Approximate values from a learned model for possibly hypothetical materials.

| Compound | Symmetry | System | Theory | Remark | Result |
|---|---|---|---|---|---|
| TiS3(001) (P21/m)/SnTe(100) (Fm-3m) stack | - | - | ML-r2SCAN+rVV10 | this method failed a lab check | interfacial work of separation 0.37 J m-2 |
| Ga impurity in Al at T = 850 K | - | - | ML-r2SCAN | - | intergranular segregation free energy -0.24 eV |
| InAl2P3 | No. 9 | Mg substitutional on In, under the most favorable growth conditions for the defect | ML-r2SCAN with HSE06 band edges | further charges may be stable | formation energy with the Fermi level at midgap 0.46 eV |
| GaSbO4 | Pnc2 | - | ML-r2SCANh | without LO-TO splitting | maximum zone-center phonon frequency (no LO-TO splitting) 807 cm⁻¹ |